Estimated by a model fitted to DFT

Calculations on In on Hf's site next to Si on O's site in monoclinic HfO2 [P21/c] with estimated HSE06 hybrid DFT yield an E_bind (positive if bound) for neutral pair from neutral constituents of 3.24 eV.

Calculations on the Te-Sc pair (Te_O–Sc_Ge) in alpha-quartz GeO₂ with ML-estimated HSE06 hybrid DFT yield an E_bind (positive if bound) for (Sc_Ge–Te_O)[4+] formed from Sc_Ge[1+] + Te_O[3+] of 3.9 eV.

With surrogate HSE06 hybrid DFT, we obtain for the Co-Se pair (Coᵢ–Se_Si) in Si an E_bind (positive if bound) for (Se_Si–Coᵢ)[1+] formed from Se_Si[0] + Coᵢ[1+] of 0.56 eV.

With estimated HSE06 hybrid DFT, we obtain for As on N's site next to Mg on Al's site in wurtzite AlN [P63mc] an E_bind (positive if bound) for (As_N–Mg_Al)[4+] formed from As_N[3+] + Mg_Al[0] + h⁺ of 2.75 eV.